Learned estimates of DFT results

With ML-r2SCAN+rVV10 with HSE06 band edges, we obtain for 1L-BiOI on a cobalt disilicide (110) electrode (remark: this method failed a lab check) a φBn of -0.26 eV.
With ML-r2SCAN+rVV10 with HSE06 band edges, we obtain for 1L-ZrS2 on a PtTe electrode (remark: this method failed a lab check) a φBn of 0.29 eV.
Calculations on monolayer HfSe2 on NiTe2 with ML-r2SCAN+rVV10 with HSE06 band edges (remark: this method failed a lab check) yield a φBn of 0.25 eV.
With ML-r2SCAN+rVV10 with HSE06 band edges, we obtain for monolayer phosphorene on Td-WTe2 (remark: this method failed a lab check) a φBn of 0.88 eV.
Calculations on monolayer MoSe2 on Bi(0001) with ML-r2SCAN+rVV10 with HSE06 band edges (remark: this method failed a lab check) yield a φBn of 0.30 eV.
Calculations on 1L-SnSe on a gold(110) electrode with ML-r2SCAN+rVV10 with HSE06 band edges (remark: this method failed a lab check) yield a φBn of 0.79 eV.
Calculations on 1L-WSSe (Se side down) on a silver(111) electrode with ML-r2SCAN+rVV10 with HSE06 band edges (remark: this method failed a lab check) yield a φBn of 0.70 eV.
Calculations on monolayer α-In2Se3 (tetrahedral In down) on NiTe2 with ML-r2SCAN+rVV10 with HSE06 band edges (remark: this method failed a lab check) yield a φBn of 0.60 eV.